Surrogate-model predictions for known or invented materials (not calculations)

ML-r²SCAN+rVV10 gives Ag3Cu3P2Te8 (No. 1) a mean lattice thermal conductivity with one isotope of each element at 300 K by the Boltzmann equation in r2SCAN of 0.7 W/(m K).